Neural-network predictions for materials that may not exist:

GaBSe3 in C2/c, Ag on Ga's site
functional: ML-r2SCAN+rVV10 with HSE06 band edges
remark: further charges may be stable
donor level (+1/0) above E_v: 0.2 eV

calcium yttrium neptunium oxide Ca2YNpO6 in R3, O monovacancy (V(O)), at the defect's most favorable μ limit
functional: ML-r2SCAN with HSE06 band edges
remark: further charges may be stable
formation energy ΔE_f with the Fermi level at the center of the bandgap: 1.0 eV